According to ML-HSE06+D3, HgB$_{2}$N$_{2}$ [No. 166] has a formation enthalpy of -0.7 eV atom⁻¹.
At the ML-DFT-r2SCAN level, TbZnAu [No. 189] shows a formation enthalpy of -0.7 eV atom⁻¹.
At the ML-DFT-r2SCAN level, Sr$_{8}$Ca$_{4}$InRh$_{3}$ [No. 107] shows a formation enthalpy of -0.2 eV atom⁻¹.
According to ML-DFT-r2SCAN, La3Mg4Zn4 [Immm] has a formation enthalpy of -0.2 eV atom⁻¹.